Au(001) on MgGa2O4(001) (spinel structure) by ML-r2SCAN+rVV10 with HSE06 band edges → n-type barrier height 2.02 eV
interface of AgNbO3 with KTaO3 grown on NaNbO3(001) by an ML model of a dielectric-dependent hybrid + SOC (remark: this method failed a lab check) → VBO (AgNbO3 relative to KTaO3) 1.17 eV
Ba3Te2O9 [P63/mmc], F on Te's site by ML-DFT-HSE06 (remark: further charges may be stable) → (+1/0) charge transition level above the VBM 1.30 eV
orthorhombic Si2N2O(110) deposited on monoclinic HfZrO4(102) [ferroelectric hafnia (210)] by ML-r2SCAN+rVV10 with HSE06 band edges → VBO (Si2N2O relative to HfZrO4) 1.06 eV
La3Cu2SnIrS9 [P1] by ML-DFT-r2SCAN → low-frequency dielectric constant 18.5
interface of Ca0.5Ba0.5HfO3 with CaHfO3 grown on KTaO3(001) by an ML model of a dielectric-dependent hybrid + SOC (remark: this method failed a lab check) → VBO (Ba0.5Ca0.5HfO3 relative to CaHfO3) -0.06 eV
a-Zn-La-Al-Mg-O-N (cation ratio Zn:La:Al:Mg = 64:19:11:6, N/(N+O) = 0.25) by ML-DFT-r2SCAN (remark: a learned potential made the glass) → total dielectric constant (electronic + ionic) 16.1
Ta2ZrGe [Ama2] by ML-DFT-r2SCAN → rigidity modulus 57 GPa
Pd with As in solid solution (600 K) by ML-DFT-r2SCAN → intergranular segregation free energy -0.66 eV
GdMo16O44 [R-3] by ML-DFT-r2SCAN → bulk modulus B0 34.4 GPa
Zr10Sb3Pb4C3 [P-1] by ML-DFT-r2SCAN → rigidity modulus 52 GPa
Li3P7 [P2_12_12_1] by ML-DFT-r2SCAN → bulk modulus B0 25.0 GPa
LaTa3NbBi3O16 [Imm2], (010) surface plane by an ML model of the study of adsorption in HSE06 (starting from r2SCAN's structures) → energy of adsorption of CO from the Heyd–Scuseria–Ernzerhof (HSE06) functional -0.42 eV
amorphous hafnium lanthanum oxide (La/(Hf+La) = 0.03) by ML-DFT-r2SCAN (remark: a learned potential made the glass) → total dielectric constant (electronic + ionic) 19.4
Cu2ZnIrO6 [P1] by ML-DFT-HSE06 → high-frequency dielectric constant 9.5
Y6TeO12 [R-3], (0001) surface by ML-DFT-r2SCAN → VBM depth below vacuum 6.32 eV
TiSi on top of AlN(0001) by ML-r2SCAN with HSE06 band edges (remark: this method failed a lab check) → n-type barrier height 2.52 eV
Zr3Hg2Sn3 [Cmcm], (010) surface by ML-RPBE → Ead of H using RPBE 0.11 eV
ScFe3Cu4Sn2 [Cmcm] by ML-DFT (LDA) → bulk modulus B0 145 GPa
a-SiO2 with an Os3Tl overlayer by ML-DFT-r2SCAN (remark: a learned potential made the glass; this method failed a lab check) → WF_eff 4.03 eV
interface of In0.4375Ga0.5625As0.75Sb0.25 with Ga0.875Al0.125Sb grown on InP(001) by ML-HSE06 + SOC (remark: this method failed a lab check) → VBO (In0.4375Ga0.5625As0.75Sb0.25 relative to Al0.125Ga0.875Sb) -0.49 eV
Pb(001) on SiO2(110) (rutile structure) by ML-r2SCAN+rVV10 (remark: this method failed a lab check) → reversible work per unit area to separate the interface into two free surfaces 0.45 J m⁻²
cubic RuAl(111) on top of trigonal BaMg2P2(0001) by ML-r2SCAN+rVV10 with HSE06 band edges (remark: this method failed a lab check) → n-type barrier height 0.27 eV
LiAlTi2V2O8 [C222_1] by ML-r2SCAN+U (remark: without LO-TO splitting) → highest Γ-point phonon frequency 744 1/cm